Properties predicted by machine learning for known or invented materials (not first-principles results)

ML-r2SCAN meta-GGA run on (010) ZnSb4O9 surface [P2/c] finished: E_surf = 0.64 J/m2
ML-r2SCAN meta-GGA run on Li2Tl2SeS3 [C2], (11-1) surface finished: E_surf = 0.38 J/m2
ML-r2SCAN+rVV10 run on (112) PbTcO4 surface [I41/a] finished: E_surf = 0.50 J/m2
ML-r2SCAN meta-GGA run on (10-2) Y3Fe3O8 surface [P21] finished: E_surf = 1.14 J/m2
ML-r2SCAN+D4 run on (011) GeS surface [Pnma] finished: E_surf = 0.29 J/m2
ML-r2SCAN meta-GGA run on (001) CsBeAlTe2Se surface [P1] finished: E_surf = 0.16 J/m2
ML-r2SCAN meta-GGA run on (20-1) BiIn7V8O32 surface [Cm] finished: E_surf = 0.61 J/m2
ML-r2SCAN+rVV10 run on (001) SrLa2Sm2S5O4 surface [P4/nmm] finished: E_surf = 0.76 J/m2
ML-r2SCAN meta-GGA run on YFe12 [I4/mmm], (001) surface finished: E_surf = 2.16 J/m2
ML-DFT (PBEsol) run on (10-10) Sr2Li2Al3SnF19 surface [P31] finished: E_surf = 0.48 J/m2
ML-r2SCAN meta-GGA run on (001) La2Al7P surface [P4mm] finished: E_surf = 0.87 J/m2
ML-r2SCAN+rVV10 run on (201) La4AsSe3 surface [Cmmm] finished: E_surf = 0.75 J/m2